Estimates for ideal, clean interfaces

Fm-3m TiC(100) on F-43m BP(100) / ML-estimated r2SCAN+rVV10 (remark: this method failed a lab check: work of separation) / work of separation per unit area 3.35 J/m²